We used a machine-learned model to estimate what the named method would give for every value below; these are not calculations or measurements. Some random noise has been added.

For a single O interstitial trapped by a vacancy with three In on neighbouring lattice sites in Si-I, the incremental binding energy (separate cluster and interstitial minus the combined complex, all neutral) at the ML-predicted HSE06 hybrid DFT level of theory is 2.2 eV.
Density functional theory with ML-predicted HSE06 hybrid DFT puts the pair binding energy (positive = bound) for neutral defects for vanadium on Si's site next to interstitial Cu in zinc-blende SiGe (F-43m, an ordered alloy) at 1.12 eV.
If ML-predicted HSE06 hybrid DFT is used for the Na$_{\mathrm{i}}$–As$_{\mathrm{Si}}$ pair in diamond cubic Si (Fd$\bar{3}$m), the resulting complex binding energy (neutral pair from neutral constituents, > 0 is attractive) is 0.6 eV.
When a vacancy with one Te and one Bi on neighbouring lattice sites in diamond cubic Si (Fd-3m) is treated with ML-predicted HSE06 hybrid DFT, the cluster binding energy (isolated neutral vacancy and dopants minus the neutral cluster) is about 5.0 eV.
ML-predicted HSE06 hybrid DFT | a monovacancy with one P substituted in its first shell in α-Ge after capturing the Ti_i defect (remark: all defects neutral) | binding energy of the added interstitial | about 3.4 eV
This section concerns a Co interstitial complexed with a Na interstitial in Si, whose pairing energy for neutral pair from neutral constituents (energy cost of separating the pair) in ML-predicted HSE06 hybrid DFT is about 1.4 eV.
Modelling an Al–Re defect pair (Al(i)–Re(Ge)) in zincblende SiGe (F-43m, cubic, ordered arrangement of the alloy atoms) with ML-predicted HSE06 hybrid DFT, one finds that the E_b (positive if bound) for neutral defects is about 2.6 eV.
In ML-predicted HSE06 hybrid DFT, the interstitial binding energy (relative to the existing neutral cluster and a distant neutral interstitial, positive if bound) associated with F at an interstitial site attached to the dopant-decorated vacancy Te4V in silicon is about 1.28 eV.
The ML-predicted HSE06 hybrid DFT functional places the sequential binding energy (energy with which the preformed neutral cluster holds one further neutral interstitial) for a cluster of three As substituted next to a vacancy in α-Ge with an extra H atom between lattice sites attached at 2.5 eV.
In the ML-predicted HSE06 hybrid DFT description of O on Si's site next to interstitial Ta in zinc-blende SiGe (F-43m, an ordered alloy), the pair binding energy (neutral pair from neutral constituents, > 0 is attractive) is 2.77 eV.
In the ML-predicted HSE06 hybrid DFT description of a vacant site bordered by two P and one Mg in substitutional positions in diamond cubic Si (Fd-3m) (remark: all defects neutral), the cumulative binding energy is 6.3 eV.
